Surrogate-model predictions

HfO2 [P21/c], Ni migration by the interstitial mechanism, monoclinic, charge +3 / ML-predicted DFT (r2SCAN) / migration barrier 3.56 eV